Machine-learning estimates:

At the ML-DFT-r2SCAN level, the (100) face of tetragonal Mo4Hf12N15 in #123 shows a work function of 2.97 eV.
At the ML-r2SCAN+rVV10 level, the (110) face of tetragonal TaZr4Te4 in #87 shows a work function of 3.46 eV.
At the ML-DFT-r2SCAN level, the (011) surface of Sc3AuP in Pnma shows a work function of 3.30 eV.
At the ML-DFT-r2SCAN level, the (100) surface of Fe2AgPd3Pt6 in P4/mmm shows a work function of 4.78 eV.